Output of a DFT surrogate for known or invented materials (not simulated directly):

crystal & symmetry & method & unscreened plasma frequency [eV] \\
\hline
Co4MoRh5 & No. 123 & ML-r2SCAN & 5.42 \\
Li4Y15Pd3Au8 & No. 123 & ML-r2SCAN & 3.25 \\
Hf4Co3Ni & No. 166 & ML-r2SCAN & 3.80 \\
Ti8B4Bi & No. 12 & ML-r2SCAN & 2.21 \\
HfPdAu & No. 129 & ML-r2SCAN & 4.32 \\
La2RhAu3Ga4 & C2/m & ML-r2SCAN & 3.83 \\
Zr2Cu7 & No. 12 & ML-r2SCAN & 3.48 \\
CrPd6Ag & No. 123 & ML-r2SCAN & 3.85 \\
Ca4InGe3 & No. 25 & ML-r2SCAN & 2.57 \\
Mg3CoNiAl & No. 216 & ML-r2SCAN & 2.61 \\
Y2Ni2Pt5Al & No. 127 & ML-r2SCAN & 3.04 \\
CrFeNi2 & No. 119 & ML-r2SCAN & 4.11 \\